- Mn1 O2 Se1 Sr1 (Cmcm), 300 K: ML-DFT-r2SCAN isotopically pure lattice thermal conductivity 10.0 W/(m K)
- Cs3 S4 Ta1 (P$\bar{4}$3m), S interstitial, defect formation energy minimized over growth conditions: ML-r2SCAN+rVV10 with HSE06 band edges (remark: further charges may be stable) formation energy with Fermi level in mid gap 0.63 eV